Machine-learning estimates, not calculations

α-W(111) deposited on cubic NbC(100) / estimated r2SCAN+rVV10 / separation work: 3.51 J/m2
trigonal Ni2In3(10-10) deposited on B2 TbMg(100) / estimated r2SCAN+rVV10 / separation work: 2.87 J/m2